A fitted model's guesses (not first-principles results).

compound & space group & case & functional & remark & acceptor level (0/-) above E$_v$ [eV] \\
\hline
cubic Y$_4$C$_3$ & I-43d & Zr$_{\mathrm{Y}}$ & ML-r2SCAN with HSE06 band edges & further charges may be stable & 1.08 \\
monoclinic Y$_2$OS$_2$ & P2$_1$/c & Hf$_{\mathrm{Y}}$ & ML-DFT-HSE06 & further charges may be stable & 3.40 \\
YIn2AlSe6 & C2/c & In vacancy & ML-r2SCAN with HSE06 band edges & further charges may be stable & 0.70 \\
rhombohedral TeSe$_2$ & R-3m & N$_{\mathrm{Te}}$ & ML-DFT-HSE06 & further charges may be stable & 0.03 \\
2H delafossite AlAgO$_2$ & - & N$_{\mathrm{O}}$ & ML-DFT-HSE06 & further charges may be stable & 1.02 \\
GeS2 & I41/acd & As on Ge's site & ML-DFT-HSE06 & further charges may be stable & 2.12 \\
tetragonal TaO$_5$As & P4/n & N$_{\mathrm{O}}$ & ML-r2SCAN with HSE06 band edges & further charges may be stable & 2.32 \\
Mg2ZnNbO4 & Pmn21 & Mg on Zn's site & ML-r2SCAN with HSE06 band edges & further charges may be stable & 1.88 \\
MgF2 & Pbcn & S on F's site & ML-r2SCAN with HSE06 band edges & further charges may be stable & 5.75 \\
orthorhombic Tl$_4$Np$_2$YCaS$_8$ & Ibam & V$_{\mathrm{S}}$ & ML-DFT-HSE06 & further charges may be stable & 1.51 \\
orthorhombic Ga$_2$ZnO$_4$ & Fddd & Co$_{\mathrm{Ga}}$ & ML-DFT-HSE06 & further charges may be stable & 2.35 \\
rhombohedral ZnCO$_3$ & R-3c & Li$_{\mathrm{Zn}}$ & ML-DFT-HSE06 & further charges may be stable & 0.35 \\
rhombohedral Ga$_4$Si$_2$TeS & R3m & Te$_{\mathrm{Ga}}$ & ML-DFT-HSE06 & further charges may be stable & 0.47 \\
garnet-type Zn$_3$Ca$_3$Te$_2$O$_{12}$ & - & La$_{\mathrm{Ca}}$ & ML-r2SCAN with HSE06 band edges & further charges may be stable & 4.16 \\
Mg5TeSe3S & P21 & S on Se's site & ML-r2SCAN+rVV10 with HSE06 band edges & further charges may be stable & 3.70 \\
MgSnAs2 & I-42d & Sn on As's site & ML-DD-RSH-CAM & further charges may be stable & 1.02 \\
orthorhombic BCuW$_2$O$_8$ & Pnma & H$_{\mathrm{i}}$ & ML-DFT-HSE06 & further charges may be stable & 1.94 \\
triclinic Ga$_{27}$As$_{26}$N & P1 & Co$_{\mathrm{Ga}}$ & ML-DD-RSH-CAM & further charges may be stable & 0.08 \\
monoclinic VBiBaO$_5$ & Cm & Vac$_{\mathrm{V}}$ & ML-DFT-HSE06 & further charges may be stable & 1.97 \\
Ag3Sn2Si3P6 & I-43m & P vacancy & ML-r2SCAN with HSE06 band edges & further charges may be stable & 0.01 \\
monoclinic YSbSe$_3$ & P2$_1$/m & Si$_{\mathrm{Sb}}$ & ML-r2SCAN+rVV10 with HSE06 band edges & further charges may be stable & 0.56 \\
SrZn2(AsO4)2 & P21/c & Li on Zn's site & ML-DFT-HSE06 & further charges may be stable & 1.02 \\
rhombohedral Ga$_4$CdSb$_4$Se & R3m & N$_{\mathrm{Se}}$ & ML-DFT-HSE06 & further charges may be stable & 0.02 \\
Na2CdGeTe2Se2 & Fmm2 & Cd vacancy & ML-r2SCAN+rVV10 with HSE06 band edges & further charges may be stable & 0.39 \\
Bi4In2S9 & P-3c1 & Ni on In's site & ML-r2SCAN+rVV10 with HSE06 band edges & further charges may be stable & 0.21 \\
orthorhombic MgSe$_2$O$_5$ & Pbcn & Pd$_{\mathrm{Mg}}$ & ML-r2SCAN with HSE06 band edges & further charges may be stable & 3.21 \\
monoclinic NbTeCl$_3$ & P2/c & V$_{\mathrm{Nb}}$ & ML-DFT-HSE06 & further charges may be stable & 0.62 \\
triclinic TeS & P1 & N$_{\mathrm{S}}$ & ML-DD-RSH-CAM & further charges may be stable & 0.50 \\
tetragonal Ag$_3$Tc$_4$La$_7$Se$_3$O$_{17}$ & P4/nmm & As$_{\mathrm{Se}}$ & ML-r2SCAN with HSE06 band edges & further charges may be stable & 0.65 \\
monoclinic Al$_2$InP$_3$ & Cc & P$_{\mathrm{In}}$ & ML-r2SCAN with HSE06 band edges & further charges may be stable & 2.07 \\
orthorhombic AgYBaTe$_3$ & Cmcm & Mg$_{\mathrm{Y}}$ & ML-r2SCAN+rVV10 with HSE06 band edges & further charges may be stable & 0.01 \\
BeS & F-43m & Na on Be's site & ML-r2SCAN with HSE06 band edges & further charges may be stable & 0.99 \\